Approximate values from a learned model for materials that may not exist (not first-principles results)

crystal & space group & functional & remark & result \\
\hline
amorphous Lu2S3 on Ga2AsSb & - & ML-r2SCAN with hybrid band edges & a learned potential made the glass; this method failed a lab check & conduction band offset (barrier for electrons) 1.7 eV \\
tetragonal La$_3$TiMoP$_6$ & No. 123 & ML-r2SCAN & - & plasma energy 3.5 eV \\
monolayer WSi2N4 on TiC(100) & - & ML-r2SCAN+rVV10 with HSE06 band edges & this method failed a lab check & n-type barrier height 1.4 eV \\
a-Te$_{0.53}$As$_{0.33}$S$_{0.14}$ & - & ML-r2SCAN & a learned potential made the glass & ε$_s$ 24 \\